A fitted model's guesses for known or invented materials (not first-principles results).

We ran ML-HSE06 + SOC on the Zn0.25Cd0.75S0.8125Se0.1875/InAs heterojunction, strained to In0.875Al0.125P (001) (remark: this method failed a lab check) and found that its conduction band offset E_c(second layer) − E_c(first layer) is -0.36 eV.
When the Hg0.6875Cd0.3125S/Al0.3125Ga0.6875As0.6875Sb0.3125 heterojunction, strained to Zn0.3125Mg0.6875Te (110) is calculated with ML-HSE06 + SOC (remark: this method failed a lab check), the conduction band offset E_c(second layer) − E_c(first layer) is 0.70 eV.
When In0.375Al0.5Ga0.125N/In0.0625Al0.875Ga0.0625N on Al0.1875Ga0.8125N(0001) is calculated with ML-HSE06 + SOC (remark: this method failed a lab check), the conduction band offset E_c(second layer) − E_c(first layer) is 1.44 eV.
We ran ML-HSE06 + SOC on In0.875Al0.125As/In0.1875Al0.8125As0.9375Sb0.0625 on In0.625Al0.375As(001) (remark: this method failed a lab check) and found that its conduction band offset E_c(second layer) − E_c(first layer) is 0.81 eV.